1. AlNbO4 [I4_1/amd], Nb_i, at the chemical potential limit most favorable to the defect: ML-r2SCAN with HSE06 band edges (remark: further charges may be stable) formation energy with Fermi level in mid gap -0.11 eV
2. Ca5Ag2N4 [P4/ncc], H_i, at the chemical potential limit most favorable to the defect: ML-r2SCAN with HSE06 band edges (remark: further charges may be stable) formation energy with Fermi level in mid gap 0.00 eV
3. Cs2ZrO3 [Cmcm], V_Cs, at the chemical potential limit most favorable to the defect: ML-r2SCAN with HSE06 band edges (remark: further charges may be stable) formation energy with Fermi level in mid gap 0.03 eV
4. CaP4 [P2_1/c], Ca_P, at the chemical potential limit most favorable to the defect: ML-r2SCAN+rVV10 with HSE06 band edges (remark: further charges may be stable) formation energy with Fermi level in mid gap 2.37 eV
5. Ca2Sn [Pnma], Sb_Sn, at the chemical potential limit most favorable to the defect: ML-r2SCAN with HSE06 band edges (remark: further charges may be stable) formation energy with Fermi level in mid gap 0.05 eV
6. AgTaO(SeO3)2 [Cmcm], V_Se, at the chemical potential limit most favorable to the defect: ML-r2SCAN with HSE06 band edges (remark: further charges may be stable) formation energy with Fermi level in mid gap 1.71 eV
7. CoHPO3·H2O [Pca2_1], Fe_Co, at the chemical potential limit most favorable to the defect: ML-r2SCAN with HSE06 band edges (remark: further charges may be stable) formation energy with Fermi level in mid gap 1.26 eV
8. ZrGeO4 [Cmmm], Co_Zr: an ML model of the study of a defect (r2SCAN, against HSE06's band edges) (remark: further charges may be stable) defect's formation energy in mid-gap, under the growth that favours it 1.28 eV